Estimated by a model fitted to DFT

When a TeO2 (100) [P4_12_12]/Ba2ZrS4 (001) [I4/mmm] stack is calculated with surrogate r2SCAN+rVV10, the work of interfacial separation is 0.7 J/m^2. We ran surrogate r2SCAN+rVV10 on Sn (100) deposited on Sn-terminated SrSnO3 (010) (orthorhombic perovskite type) (remark: this method failed a lab check: a work of adhesion's change between two substrates) and found that its work of separation (WoS) is 1.09 J/m^2. We ran surrogate r2SCAN+rVV10 on a NdB3O6 (10-1) [C2/c]/CsPbBr3 (010) [Pnma] stack and found that its work of interfacial separation is 0.54 J/m^2. We ran surrogate r2SCAN+rVV10 on a Ni2Si (001) [Pnma]/Nb3Si (110) [P4_2/n] stack and found that its work of interfacial separation is 4.72 J/m^2.